Machine-learning estimates, not calculations

The V_Hf–La_Hf pair in polar orthorhombic HfO2 (space group Pca21) was studied in ML-HSE06 (remark: shallow levels aren't counted), where its ε(-1/-2) − Ev equals 1.97 eV.
The Cu_i–Cl_S pair in molybdenite (MoS2) (space group P63/mmc) was studied in estimated HSE06 (remark: shallow levels aren't counted), where its ε(+1/0) − Ev equals 0.79 eV.